formula  functional  remark  formation energy per atom [eV/atom]
non-crystalline 40.5ZnO-18.2Ga2O3-16.9In2O3-24.3ZrO2 (mol%)  ML-r2SCAN+rVV10  a learned potential made the glass  -2.2
amorphous Ge34P21Te45  ML-r2SCAN+rVV10  a learned potential made the glass  0.1
non-crystalline Ge89Mo11 (ρ = 1.439 g/cm³)  ML-r2SCAN+rVV10  a learned potential made the glass  0.3
non-crystalline Si0.52B0.48O1.071N0.459  ML-r2SCAN+rVV10  a learned potential made the glass  -2.2
non-crystalline Si71C3N26 (ρ = 2.216 g/cm³)  ML-r2SCAN+rVV10  a learned potential made the glass  -0.2
non-crystalline 93Al2O3-7B2O3 (mol%)  ML-r2SCAN+rVV10  a learned potential made the glass  -3.2
non-crystalline Al0.59Zr0.2Hf0.17Si0.04O0.749N0.638  ML-r2SCAN+rVV10  a learned potential made the glass  -2.4
non-crystalline 69SiO2-31TeO2 (mol%)  ML-r2SCAN+rVV10  a learned potential made the glass  -2.4
non-crystalline Si0.83Ca0.17O1.264N0.377  ML-r2SCAN+rVV10  a learned potential made the glass  -2.6
non-crystalline 31.6In2O3-39.5SnO2-28.9ZrO2 (mol%)  ML-r2SCAN+rVV10  a learned potential made the glass  -2.2
amorphous Ni73Zr27  ML-DFT-r2SCAN  a learned potential made the glass  -0.3
amorphous As12Al15Sb4Mg69  ML-r2SCAN+rVV10  a learned potential made the glass  -0.2